Estimates for ideal, clean interfaces

## cubic V3Ge(110) on cubic ScPt(110)
surrogate r²SCAN+rVV10 results
work of separation: 3.69 J m⁻²